Q: What does ML-r²SCAN give for Sr₂WC₃ (P-1)?
A: The inverse volume compressibility is 78 GPa.

Task: estimate the ML-r2SCAN+rVV10 result for Fm-3m Pd(110) on R-3 Y6WO12(11-20).
Answer: interface dipole potential step ΔV 2.18 eV